Estimates, from a fitted model

# ML-estimated band gap [electron volts]; ML-estimated point of fusion [K]; ML-estimated thermal conductivity λ [W/(m K)]
Ag1 As1 Cd1 S4 is 2.2, 840, 0.79
AgAl₀.₄Ga₀.₆Te₂ is 1.6, 1041, 1.0
Br1 Se1 Tb1 is 2.8, 1499, 1.8
Na2 O6 Pd1 Te1 is 1.9, 1220, 3.9
As1 Cs1 S2 [P1̄] is 2.6, 734, 1.0
In₀.₉₅Tm₀.₀₅PSSe₃ [P1] is 2.4, 931, 1.2
Fe1 P1 Se1 is 0.29, 1409, 13
Co1 Hg1 O2 is 1.7, 1459, 8
FeSeO3 is 2.6, 1024, 3.1
CdSe₀.₁₅S₀.₈₅ is 2.2, 1587, 5.0
Cu₁.₇₅Ag₀.₂₅ZnSnSe₄ is 1.0, 1090, 2.3
SrTeW2S9 is 1.7, 952, 1.1
Ca3 N7 Sb3 is 2.0, 1298, 5.9
Ga2 Hg2 S5 is 2.5, 1055, 1.2
Sn₀.₆Al₀.₄O₂ is 4.4, 1950, 27
Cu₀.₄₅Ag₀.₅InTe₁.₅Se₀.₅ is 0.9, 1037, 1.1
CeErSe3 is 1.1, 1815, 0.9
As2 Rb3 S8 Y1 is 2.3, 958, 0.9
As1 In1 O1 Zn1 is 1.0, 1387, 4.5
P2Pb3Se8 is 1.6, 962, 0.62
Bi2 Br12 Mg1 Rb4 is 2.4, 851, 0.29
Sm5Re2O12 is 0.9, 2185, 2.6
AuTa2BiO8 is 2.5, 1540, 2.0
Sr2VSbO7 is 3.1, 1545, 1.7
K1 Lu1 Te2 is 2.5, 1586, 2.1
Bi2 Br2 I1 K1 S2 is 1.8, 805, 0.46
Zn₀.₇₄Mg₀.₂₆Ga₂O₄ is 4.6, 1910, 8
Eu₀.₀₅Ba₀.₉₅Te is 2.8, 1905, 2.4
Hg2SiTe4 is 1.0, 842, 0.63
As₀.₉P₀.₁ is 0.59, 789, 3.7
Br13 Mg3 Na3 Si1 is 5.3, 633, 0.55
Al₀.₇Mn₀.₃N is 3.1, 2095, 17